# Neural-network predictions for materials that may not exist

Task: estimate the ML-r2SCAN meta-GGA result for ZrCr2 on AlGaN2(000-1).
Answer: interfacial energy -0.3 J/m^2

Q: What does ML-r2SCAN+rVV10 give for a (212) slab of ZnAl₂Si (space group No. 123)?
A: The electron work function is 4.3 eV.

Q: What does ML-r2SCAN with HSE06 band edges give for the Ba_Nd defect in SrNd₂(SeO₃)₄ (space group No. 2) (growth conditions most conducive to defect formation) (remark: further charges may be stable)?
A: The energy of defect formation with the Fermi level at the gap centre is 0.2 eV.

Task: estimate the ML-HSE06 hybrid DFT result for the Alᵢ defect in AlF₃ (space group No. 146) (remark: further charges may be stable).
Answer: (+/0) CTL above the VBM 8.5 eV

Q: What does ML-r2SCAN meta-GGA give for a (110) slab of FeRh₃Al₂ (space group No. 123)?
A: The γ_surf is 2.2 J/m^2.

Q: What does ML-r2SCAN+U give for LiLu₂MoO₆ (space group No. 14)?
A: The average electron effective mass is 4 m₀.

Q: What does ML-r2SCAN meta-GGA give for InSi₃N₅ (space group No. 19)?
A: The average electron effective mass is 0.5 m₀.

Q: What does ML-r2SCAN+rVV10 give for LaCuSe2 (space group P2/m)?
A: The hole effective mass is 0.9 m₀.

Q: What does ML-r2SCAN meta-GGA give for Ba₄SiGeOs₂O₁₂ (space group No. 2) (remark: without LO-TO splitting)?
A: The top zone-centre optical mode is 907 cm⁻¹.

Q: What does ML-r2SCAN meta-GGA give for NaKZnSn (space group No. 11)?
A: The average electron effective mass is 0.6 m₀.

Task: estimate the ML-r2SCAN meta-GGA result for Sr3ZnO4 (space group Pmmm).
Answer: hole effective mass 1.3 m₀

Task: estimate the ML-r2SCAN+rVV10 with HSE06 band edges result for K₃Sb(0001) (P6₃/mmc) deposited on LiOH(001) (P4/nmm).
Answer: valence band offset ΔE_v (positive if lower in LiOH) 4.5 eV

Task: estimate the ML-RPBE result for a (0001) slab of NCo₃GeF (space group No. 191).
Answer: energy of oxygen adsorption with the revised Perdew–Burke–Ernzerhof (RPBE) functional 1.1 eV

Q: What does ML-r2SCAN meta-GGA give for the (201) surface of Ca4Pt3Ga (space group Pm)?
A: The γ_surf is 0.8 J/m^2.

Q: What does ML-HSE06 hybrid DFT give for the N_Se defect in PtSnSe (space group No. 29) (remark: further charges may be stable)?
A: The acceptor ionization energy (0/-) is 0.5 eV.

Task: estimate the ML-r2SCAN meta-GGA result for glassy AlSrZrOx (Al:Sr:Zr = 50:25:25) (remark: a learned potential made the glass).
Answer: static relative permittivity 12